Estimates, from a fitted model

For each compound: ML-estimated Debye temperature θ_D [K]; ML-estimated highest phonon frequency [meV]; ML-estimated melting temperature T_m [kelvins]; ML-estimated compression modulus [GPa]
Na8NbO8, 441 89.2 1200 55
Na3AsRh2, 241 37.2 1000 47.4
Ti0.0194Al0.0006Ge0.91Bi0.08Te, 203 22.2 810 35.5
Nd3Fe4Si4, 370 45.8 1600 104
YbCd2As2, 223 22.6 1300 59
NbTaTeRu, 275 30.2 1900 169
Cr8C7, 773 88.6 2100 290
Na0.99Li0.01As3H2O9 (space group #2), 388 218 810 44.4
SmCo4As12, 394 39.1 1400 122
V0.8Nb0.2, 328 39.1 2000 172
CeZn3, 256 23.7 1200 68
Zn8Co5, 367 34.3 1100 133
HfTiAl, 324 44.3 1800 112
V4Ir2O, 375 56.7 2000 268
CeMnAu3 (space group #194), 171 24.3 1400 103
Ca2MnCu3As4, 258 31.3 1300 65
YbSc3SbP3Ir4, 268 49.2 1900 163
LaTaNbV, 179 34.2 1500 96
Ho2ZrCuPd3As4, 259 32.2 1600 110
Be13Sb, 862 102 1700 111
Ce0.068Ba0.782Ir4As12 (space group #204), 307 36.5 1600 135
LuNb2Al20, 456 48.5 1300 101
Zr2FeC, 400 68.6 2000 147
Ru3PbC, 307 78.5 1600 213